Estimated by a model fitted to DFT

We ran estimated r²SCAN+rVV10 on cubic iridium (110) deposited on GdFeO3-type SRO (010) and found that its work of separation is 3.7 J/m2. When zirconium (0001) on a Sr-terminated strontium molybdate(IV) (001) substrate is calculated with estimated r²SCAN+rVV10 (remark: this method has passed no lab check, and failed one on pairs that react), the work of separation is 1.94 J/m2.